GaAs(110)–VN interface / ML-r2SCAN / interface energy 1.07 J/m²
Bi₂Sn₂Te₅ (P-3m1, no. 164) / ML-r2SCAN / electronic permittivity by r2SCAN 31.2
amorphous Ge68La32 oxynitride with 50% N / ML-r2SCAN+rVV10 (remark: a learned potential made the glass) / density 5.45 g/cm³
Si₃Ge₉P₁₆ (P1, no. 1) / ML-r2SCAN / shear modulus 48.2 GPa
CuAg₈In₂ (C2/m, no. 12), (010) surface plane / ML-r2SCAN / work function 4.34 eV
a-ZrO₂ with a crystalline V₃AgC₄ overlayer / ML-r2SCAN (remark: a learned potential made the glass) / unrelaxed work of separation 1.75 J/m²
F-43m AlAs(110) on Cmcm CaPtO3(110) / ML-r2SCAN+rVV10 with HSE06 band edges / valence offset (film less substrate) 0.17 eV
ZrB2 on diamond(001) / ML-r2SCAN / interface energy 4.56 J/m²
Ga₂AsP(001)–ZrN interface / ML-r2SCAN with HSE06 band edges (remark: this method failed a lab check) / electron barrier 1.09 eV
BeSiP₂ (Pca2₁, no. 29) / ML-r2SCAN / static dielectric constant 9.9
amorphous Si60B35P5 oxide / ML-r2SCAN+rVV10 (remark: a learned potential made the glass) / density 2.10 g/cm³
Cd₅S₄Se (I4/mmm, no. 139) / ML-r2SCAN / electronic permittivity by r2SCAN 7.80